According to ML-DFT (r2SCAN), a-SiO2/a-HfO2 (oxide layer: 50% B + 50% V, 10.9×10¹⁴ cations/cm²) (remark: a learned potential made the glass; this method failed a lab check; the HfO2 is largely crystalline) has a shift in threshold voltage of -0.195 V. At the ML-DFT (r2SCAN) level, amorphous SiO2/HfO2 with a mixed-oxide dipole layer (75% Nb, 25% Ra) (remark: a learned potential made the glass; this method failed a lab check; the HfO2 is largely crystalline) shows a shift in threshold voltage of -0.558 V. At the ML-DFT (r2SCAN) level, amorphous SiO2/HfO2 with an oxide layer of 75% Zr and 25% Ge (remark: a learned potential made the glass; this method failed a lab check; the HfO2 is largely crystalline) shows a shift in threshold voltage of -0.095 V. At the ML-DFT (r2SCAN) level, amorphous SiO2/HfO2 with an oxide layer of 75% Tb and 25% Be (remark: a learned potential made the glass; this method failed a lab check; the HfO2 is largely crystalline) shows a shift in threshold voltage of -0.330 V. At the ML-DFT (r2SCAN) level, amorphous SiO2/HfO2 with a mixed-oxide dipole layer (75% Ga, 25% Pb) (remark: a learned potential made the glass; this method failed a lab check; the HfO2 is largely crystalline) shows a shift in threshold voltage of -0.269 V. At the ML-DFT (r2SCAN) level, amorphous SiO2/HfO2 with a mixed-oxide dipole layer (50% La, 50% Tm) (remark: a learned potential made the glass; this method failed a lab check; the HfO2 is largely crystalline) shows a shift in threshold voltage of -0.456 V. At the ML-DFT (r2SCAN) level, amorphous SiO2/HfO2 with a mixed-oxide dipole layer (50% Ce, 50% Gd) (remark: a learned potential made the glass; this method failed a lab check; the HfO2 is largely crystalline) shows a shift in threshold voltage of -0.475 V. According to ML-DFT (r2SCAN), amorphous SiO2/HfO2 with a mixed-oxide dipole layer (75% U, 25% Tl) (remark: a learned potential made the glass; this method failed a lab check; the HfO2 is largely crystalline) has a shift in threshold voltage of -0.397 V. At the ML-DFT (r2SCAN) level, SiO2/HfO2 (amorphous, dipole layer: Gd oxide) (remark: a learned potential made the glass; this method failed a lab check; the HfO2 is largely crystalline) shows a shift in threshold voltage of -0.446 V. According to ML-DFT (r2SCAN), amorphous SiO2/HfO2 with a mixed-oxide dipole layer (75% Ta, 25% Ra) (remark: a learned potential made the glass; this method failed a lab check; the HfO2 is largely crystalline) has a shift in threshold voltage of -0.555 V. According to ML-DFT (r2SCAN), amorphous SiO2/HfO2 with a mixed-oxide dipole layer (75% Gd, 25% Y) (remark: a learned potential made the glass; this method failed a lab check; the HfO2 is largely crystalline) has a shift in threshold voltage of -0.439 V. At the ML-DFT (r2SCAN) level, amorphous SiO2/HfO2 with a mixed-oxide dipole layer (50% Mo, 50% P) (remark: a learned potential made the glass; this method failed a lab check; the HfO2 is largely crystalline) shows a shift in threshold voltage of -0.358 V. At the ML-DFT (r2SCAN) level, amorphous SiO2/HfO2 with a mixed-oxide dipole layer (75% Mo, 25% Mg) (remark: a learned potential made the glass; this method failed a lab check; the HfO2 is largely crystalline) shows a shift in threshold voltage of -0.246 V. At the ML-DFT (r2SCAN) level, amorphous SiO2/HfO2 with a mixed-oxide dipole layer (75% Al, 25% B) (remark: a learned potential made the glass; this method failed a lab check; the HfO2 is largely crystalline) shows a shift in threshold voltage of 0.136 V. According to ML-DFT (r2SCAN), amorphous SiO2/HfO2 with a mixed-oxide dipole layer (75% Po, 25% Dy) (remark: a learned potential made the glass; this method failed a lab check; the HfO2 is largely crystalline) has a shift in threshold voltage of -0.785 V. At the ML-DFT (r2SCAN) level, amorphous SiO2/HfO2 with an oxide layer of 75% B and 25% Ra (remark: a learned potential made the glass; this method failed a lab check; the HfO2 is largely crystalline) shows a shift in threshold voltage of -0.689 V.